Estimated by a model fitted to DFT

We ran ML-predicted HSE06 on the 1NN complex of the N interstitial with Ta substituting for Hf in HfZrO4 (space group Pc) (an ordered alloy) and found that its fixed-charge binding energy (q = 0) is 0.45 eV.